Approximate values from a learned model for real and hypothetical materials

compound; symmetry; case; functional; result
cadmium osmium chloride CdOsCl6; C2/m; -; ML-r2SCAN+rVV10; m*_DOS,h 5 m0
hexagonal BaNiO3(11-20) on top of monoclinic Bi2In4S9(001); -; -; ML-r2SCAN+rVV10; shortest interfacial contact distance 2.1 Å
barium strontium zinc sulfide BaSr3Zn16S4; Cmcm; -; ML-r²SCAN; interband contribution to ε2 at 0.75 eV 37
KH2PO4; C222_1; -; ML-r²SCAN; optical anisotropy Δn 0.04
tantalum lithium germanide TaLi2Ge; I-4; -; ML-r²SCAN; σ_abs/V for a small spherical nanoparticle in water at λ = 700–1350 nm 5.3 μm²/μm³
AgGeO(TaO4); C2/c; at 300 K; ML-r²SCAN; median vg (heat carriers) 2.1 km/s
Gd2Si2O7; P1; -; ML-r2SCAN and HSE06; largest squared thickness coupling factor 2.1 %
U-Cu-Au compound U2CuAu3; P6/mmm; -; ML-r²SCAN; magnitude of the spin polarization at the Fermi level 0 %
LiMg7Ni7RhO16; R3m; -; ML-r2SCAN+U; lowest energy among non-FM spin configurations, referenced to FM -53 meV per magnetic atom
samarium rhodium phosphide Sm2RhP; Amm2; -; ML-r²SCAN; P-wave velocity VP 4.3 km/s
NaYAs2S6; P-1; -; ML-r2SCAN shifted to the HSE06 gap; Δn at 589 nm 0.24
MnNi5Si; P4/mmm; -; ML-r²SCAN; transport spin polarisation 43 %